Learned estimates of DFT results

At the ML-DFT (r2SCAN) level, tetragonal CoNi$_4$Zn$_3$ in P4/mmm shows a lowest plasma frequency ω$_p$ of 4.53 eV.